* KYGeSe3 [P21/m]: ML-r2SCAN+rVV10 K_0 31.0 GPa
* Ca2Ni9O13 [C2/m], neutral O vacancy, O-rich: ML-r²SCAN formation energy E_f 2.10 eV
* a-Ti0.43Si0.3Sr0.27O1.73: an ML model of a learned potential volumetric mass density 3.75 g/cc
* Ba3Mg5Br16 [C2], (100) surface: ML-r2SCAN+rVV10 E_surf 0.31 J/m2
* La in Ni at 600 K: ML-r²SCAN grain boundary segregation free energy -2.20 eV
* NdHo3S6 [P21/m], 300 K: ML-r²SCAN phonon thermal conductivity of the isotopically pure crystal 3.5 W/(m K)
* Na6MgI8 [Cmc21]: ML-r2SCAN+rVV10 hole mass 2.80 m_e
* Mg31Al2ZnMoO38 [P-1], (Zn_Mg + Mg_Zn) defect complex, charge: 0: ML-r²SCAN formation energy of a close antisite pair -0.37 eV